# Neural-network predictions for known or invented materials

[an ML model of a learned potential] non-crystalline TiO2-GeO2 (molar ratio 74:26): density = 4.1 g/cm³
[ML-GW (G0W0@r2SCAN)] Ga2Ag2TeSeO2 [C2/c, #15]: estimated band gap = 1.3 eV
[ML-r2SCAN meta-GGA] Al2O3/Mg3Ag interface (remark: a learned potential made the glass): unrelaxed work of separation = 1.6 J/m²
[ML-r2SCAN and r2SCAN+rVV10] MgIn3SnP5 [P21, #4]: static dielectric constant = 12
[ML-r2SCAN+rVV10 with HSE06 band edges] YScO3(001) (Pnma) contacted by NdZn(110) (Pm-3m) (remark: this method failed a lab check; 4f levels left out): electron barrier = 2.3 eV
[ML-DD-r2SCANH with spin-orbit coupling] TlAgBiH5 [P-1]: estimated band gap = 2.1 eV
[ML-BEEF-vdW, on RPBE's structures] Fe3Cu [P63/mmc, #194], (10-10) facet: adsorption energy of O by BEEF-vdW = -0.6 eV
[ML-r2SCAN meta-GGA] Zr3Au on β-Ga2O3(100): interface energy = -3.9 J/m²